Machine-learning estimates, not calculations

| crystal | functional | remark | work of separation [J m⁻²] |
|---|---|---|---|
| I4/mmm Bi2O2Te (101)/I41/amd ZrSiO4 (100) | ML-r2SCAN+rVV10 | - | 0.53 |
| Pm-3m FeNi3 (100)/I41/amd Zr9S2 (001) | ML-r2SCAN+rVV10 | - | 4.2 |
| P63/mcm Ti5Si3 (0001)/Fm-3m Pd (111) | ML-r2SCAN+rVV10 | - | 4.67 |
| Im-3m Li (110)/Pnma Ca2Si (011) | ML-r2SCAN+rVV10 | this method failed a lab check: work of separation | 1.03 |
| P4/mbm Mo3B2 (100)/C2/c Li3TaO4 (001) | ML-r2SCAN+rVV10 | this method failed a lab check: work of separation | 2.02 |
| P42/mnm Ti2N(111) on P63/mmc Zr2InN(0001) | ML-r2SCAN+rVV10 | - | 3.83 |
| Pm-3m AuZn (110)/I41/a CaWO4 (001) | ML-r2SCAN+rVV10 | this method failed a lab check: work of separation | 0.56 |
| Pnma ZrPtGe (001)/P6/mmm VB2 (10-11) | ML-r2SCAN+rVV10 | - | 3.04 |